BaMg₁₁Ga in C2/m; ML-r2SCAN; elastic constant (C44): 30.1 GPa
BaPtSn2Ga in I4mm; ML-r2SCAN; hydrostatic bulk modulus: 68 GPa
La₂Bi₂O₇ in P3₁21; ML-r2SCAN; net moment: 0.000 μB per atom
Mg₄ZrTi₂Al₈GeN₁₆ in C222; ML-r2SCAN; volume: 11.3 Å³ per atom
Sr₆ZnIn₃ in P2₁/m; ML-r2SCAN; daylight through a 10 nm film: 34.2 %
NiPd₃ in Pmmn; ML-r2SCAN; lowest plasmon: 8.1 eV
HfZrAlAg in P4mm; ML-r2SCAN; elastic constant (C66): 45.5 GPa
SbFe₂P₂ in I4/mmm; ML-r2SCAN; sunlight absorbed by an opaque piece: 46.5 %
Ta₅O₉ in P1̄; ML-r2SCAN (remark: probably metallic, and in good metals electrons carry most of the heat); minimum lattice thermal conductivity: 1.20 W/(m K)
Ca2Au17 in R-3m; ML-r2SCAN; width of hyperbolic range: 0.000 eV
ZrAg₆Ga₆ in Immm; ML-r2SCAN; permittivity at 633 nm (ε2): 26.9
GaIF in P1; ML-r²SCAN+rVV10; estimated least direct gap: 2.38 eV
Al₁₈Ga₂Pd₃Au in C2/m; ML-r2SCAN; least unscreened plasma energy over polarisations: 4.29 eV
La₂Rh₄Ge₃As in P4̄m2; ML-r2SCAN; hydrostatic bulk modulus: 140 GPa
SnBr₂(2 0 1) in C2/m; ML-r²SCAN+rVV10; estimated gap at face: 2.27 eV
K₂Ti₃Cr₃AgS₁₂ in C2/c; ML-r2SCAN; hole mass (along c): 3.4 m_e